Formula & Space group & Theory & Remark & Result \\
\hline
amorphous Ga19Si4Ge69Te8 & - & ML-r²SCAN+D3 & a learned potential made the glass & predicted E$_{g}$ (without band tails) 1.40 eV \\
Ba3AlSb3 & Pnma & ML-r²SCAN & - & modulus of elasticity in shear 17.1 GPa \\